ML estimates for known or invented materials:

ML-r2SCAN run on LaPtFe₂ (#47) finished: ε″(633 nm) = 19.9
ML-r2SCAN run on Au₃RbGe₂ (#59) finished: ε″(633 nm) = 17.2
ML-r2SCAN run on Ni2RuTe4 (C2/m) finished: ε″(633 nm) = 18.3
ML-r2SCAN run on Rh₆PtZn₂V₄La₂ (#10) finished: ε″(633 nm) = 29.8
ML-r2SCAN run on Tb2AlGe3 (P4/mbm) finished: ε″(633 nm) = 22.5
ML-r2SCAN run on Ga₃InBa₃ (#12) finished: ε″(633 nm) = 17.6
ML-r2SCAN run on La₂NbFe₃Ge₃Ir₁₃ (#115) finished: ε″(633 nm) = 31.0
ML-r2SCAN run on BiRh₁₅Sc₄ (#123) finished: ε″(633 nm) = 25.4